Approximate values from a learned model for real and hypothetical materials (not calculations)

Formula  Symmetry  Case  Theory  Remark  Result
NdS<sub>2</sub>(100) (P2<sub>1</sub>/c)/MoP<sub>2</sub>(010) (Cmc2<sub>1</sub>) stack  -  -  ML-r2SCAN+rVV10  this method failed a lab check  interface separation energy 0.7 J m⁻²
Co<sub>2</sub>Ru(31-3)  #12  -  ML-r2SCAN  -  work function φ 4.9 eV
Bi4In2S9  P-3c1  (11-21) surface, from the bulk band edges  ML-HSE06  -  ionization potential 5.5 eV
Ra<sub>2</sub>P<sub>2</sub>S<sub>6</sub>  #157  at 300 K  ML-r2SCAN+rVV10  -  phonon thermal conductivity of the isotopically pure crystal 1.5 W/m-K
crystalline AuZr on amorphous HfO2 with 7 O/nm² between them  -  -  ML-r2SCAN  a learned potential made the glass; this method failed a lab check  effective work function (EWF) 3.9 eV
Cu<sub>2</sub>MnO<sub>3</sub>  #59  -  ML-HSE06  -  high-frequency dielectric constant 5.6
Cs<sub>2</sub>(ClO<sub>2</sub>)(ClO<sub>3</sub>)  #46  -  ML-r2SCAN  -  shear modulus of elasticity 7 GPa
Ca<sub>2</sub>N contact to 1L GaTe  -  -  ML-r2SCAN+rVV10  -  unrelaxed work of separation W<sub>sep</sub> 1.5 J m⁻²
K3ZrSeClF4  I4mm  -  ML-r2SCAN  -  B<sub>0</sub> 24 GPa
Al<sub>0.9375</sub>In<sub>0.0625</sub>As/ZnSe<sub>0.3125</sub>S<sub>0.6875</sub> on Ge(110)  -  -  ML-HSE06 with spin–orbit coupling  this method failed a lab check  conduction band offset (ZnS<sub>0.6875</sub>Se<sub>0.3125</sub> relative to In<sub>0.0625</sub>Al<sub>0.9375</sub>As) -0.2 eV
a-Si<sub>27.1</sub>Al<sub>7.7</sub>B<sub>5.7</sub>O<sub>30.4</sub>N<sub>29.2</sub>  -  -  ML-r2SCAN  a learned potential made the glass  static relative permittivity 6.5
ZrPd<sub>12</sub>Ga<sub>3</sub>  #123  -  ML-r2SCAN  -  predicted band-gap energy 0.0 eV